Please note that all values here are machine-learned estimates of the indicated method's results, not actual calculations or measurements. Some random noise has been added.

The ML-hybrid DFT (HSE06) number for the total binding energy of the vacancy-centred PIn2V cluster in Ge (germanium) (remark: all defects neutral) is about 3.21 eV.
With exchange and correlation described by ML-hybrid DFT (HSE06), the binding energy Eb (neutral pair from neutral constituents, > 0 is attractive) for an interstitial Ni atom paired with a Na-for-Si substitution in zinc-blende SiGe (alloy in an ordered configuration) is 1.88 eV.
With ML-hybrid DFT (HSE06), the interstitial binding energy (relative to the existing neutral cluster and a distant neutral interstitial, positive if bound) for one Fe atom in an interstitial position held at a vacancy with four Be on neighbouring lattice sites in Ge is about 2.1 eV.
For the complex formed by aluminum at the germanium position and an interstitial gold atom in zinc-blende SiGe (an ordered alloy), we find the ML-hybrid DFT (HSE06) binding energy of the complex for neutral pair from neutral constituents (isolated defects minus complex) to be 0.60 eV.
The total binding energy obtained with ML-hybrid DFT (HSE06) for a monovacancy with one Se and two Al substituted in its first shell in diamond-cubic Ge (Fd-3m) (remark: all defects neutral) is 3.2 eV.
Within the ML-hybrid DFT (HSE06) approximation, the capture energy (drop in energy on adding one neutral interstitial to the neutral cluster) for the complex formed when a single B interstitial joins a dopant-vacancy complex of composition In3V in germanium takes the value 3.4 eV.
The binding energy of the added interstitial obtained with ML-hybrid DFT (HSE06) for diamond-cubic Ge (Fd-3m) containing O at an interstitial site attached to the dopant-decorated vacancy Be2V (remark: all defects neutral) is about 3.25 eV.
